Output of a DFT surrogate for real and hypothetical materials (not calculations)

ML-r2SCAN meta-GGA run on Si2SnS6 in Ibam, #72 finished: non-SOC r2SCAN band gap = 2.12 eV